# Properties predicted by machine learning for real and hypothetical materials (not calculations)

Within ML-DFT-HSE06, BaSr3Bi4Cl4O8 (space group P-1) is found to have an electronic permittivity of 3.77. A neutral Sn vacancy in Mg3In2Sn4 (space group C2/m) (Sn-rich) was studied in ML-DFT-r2SCAN, where its formation energy equals 0.18 eV.